Values estimated by a neural network for known or invented materials (not simulated directly).

Compound & Symmetry & Case & Theory & Remark & Ionization potential [eV] \\
\hline
Th$_{2}$BaTe$_{5}$(001) slab & Pccn, no. 56 & from the bulk band edges & ML-r2SCAN+rVV10 & - & 4.37 \\
Mn$_{2}$BaSi$_{2}$O$_{7}$(001) slab & C2/c, no. 15 & from the bulk band edges & ML-r2SCAN+U & - & 4.89 \\
Ca$_{3}$As$_{2}$O$_{8}$(2$\bar{1}$0) slab & P1, no. 1 & from the bulk band edges & ML-r2SCAN meta-GGA & - & 7.26 \\
SnZnP$_{2}$(110) slab & I$\bar{4}$2d, no. 122 & from the bulk band edges & ML-HSE06 hybrid DFT & - & 5.56 \\
La$_{2}$PN(010) slab & P2/c, no. 13 & from the bulk band edges & ML-r2SCAN meta-GGA & - & 3.07 \\
AgCd2GaSe4 & I-42m & (101) surface, from the bulk band edges & ML-r2SCAN+rVV10 & - & 5.75 \\
SmOF(100) slab & P4/nmm, no. 129 & from the bulk band edges & ML-r2SCAN meta-GGA & 4f levels left out & 5.46 \\
ZrCa$_{2}$O$_{4}$(110) slab & C2/m, no. 12 & from the bulk band edges & ML-HSE06 hybrid DFT & - & 5.39 \\
InZn$_{2}$SbN$_{4}$(010) slab & Pmn2$_{1}$, no. 31 & from the bulk band edges & ML-HSE06 hybrid DFT & - & 6.09 \\
AgYRaS$_{3}$(001) slab & Cmcm, no. 63 & from the bulk band edges & ML-HSE06 hybrid DFT & - & 5.01 \\
CdC$_{10}$N$_{2}$H$_{8}$I$_{2}$(111) slab & Cmmm, no. 65 & from the bulk band edges & ML-r2SCAN meta-GGA & - & 5.93 \\
(100) As1 Ga1 S3 surface & Cmc21, #36 & from the bulk band edges & ML-HSE06 hybrid DFT & - & 6.14 \\
YHSe(0001) slab & P$\bar{6}$m2, no. 187 & from the bulk band edges & ML-HSE06 hybrid DFT & - & 6.42 \\
Cu$_{2}$Na$_{2}$TeO$_{6}$(10$\bar{1}$) slab & C2/m, no. 12 & from the bulk band edges & ML-HSE06 hybrid DFT & - & 6.53 \\
BeCa$_{2}$SeO$_{2}$(110) slab & Cmc2$_{1}$, no. 36 & from the bulk band edges & ML-r2SCAN+rVV10 & - & 4.99 \\
Nb$_{2}$Ba$_{4}$O$_{9}$(0001) slab & P6$_{3}$/m, no. 176 & from the bulk band edges & ML-r2SCAN meta-GGA & - & 3.49 \\
Pr2Y3F15 & P63/mmc & (10-10) surface, from the bulk band edges & ML-r2SCAN meta-GGA & 4f levels left out & 9.15 \\
NaBaKGeO$_{4}$(0001) slab & R$\bar{3}$m, no. 166 & from the bulk band edges & ML-r2SCAN meta-GGA & - & 3.80 \\
Sr2LaNb3O11 & Immm & (010) surface, from the bulk band edges & ML-HSE06 hybrid DFT & - & 7.57 \\
Bi$_{2}$OF$_{4}$(10$\bar{1}$) slab & P2$_{1}$/m, no. 11 & from the bulk band edges & ML-HSE06 hybrid DFT & - & 7.29 \\
NiSrO$_{2}$(100) slab & Pna2$_{1}$, no. 33 & from the bulk band edges & ML-r2SCAN meta-GGA & - & 3.65 \\
ScAlCO & P63mc & (10-10) surface, from the bulk band edges & ML-HSE06 hybrid DFT & - & 4.39 \\
Ge$_{4}$Se$_{7}$F$_{2}$(111) slab & C222$_{1}$, no. 20 & from the bulk band edges & ML-r2SCAN+rVV10 & - & 6.57 \\
CrBa$_{4}$GeS$_{8}$(102) slab & Pmc2$_{1}$, no. 26 & from the bulk band edges & ML-r2SCAN meta-GGA & - & 4.37 \\
ZrHf$_{7}$O$_{16}$(1$\bar{1}$0) slab & P1, no. 1 & from the bulk band edges & ML-HSE06 hybrid DFT & - & 7.25 \\
GaTiAgO$_{4}$(101) slab & Imma, no. 74 & from the bulk band edges & ML-HSE06 hybrid DFT & - & 5.74 \\
Si & Fd-3m & (100) surface, from the bulk band edges & ML-HSE06 hybrid DFT & - & 5.33 \\
ReCoCs$_{2}$ClF$_{7}$(100) slab & P$\bar{1}$, no. 2 & from the bulk band edges & ML-HSE06 hybrid DFT & - & 5.24 \\
FeSr$_{2}$N$_{2}$(001) slab & I4/mmm, no. 139 & from the bulk band edges & ML-r2SCAN meta-GGA & - & 1.94 \\
V$_{3}$BaO$_{8}$(100) slab & P2$_{1}$/m, no. 11 & from the bulk band edges & ML-HSE06 hybrid DFT & - & 8.03 \\
RhSbS3 & Pnma & (210) surface, from the bulk band edges & ML-r2SCAN meta-GGA & - & 5.31 \\
OsCs$_{3}$F$_{7}$(111) slab & P4/mbm, no. 127 & from the bulk band edges & ML-r2SCAN meta-GGA & - & 3.98 \\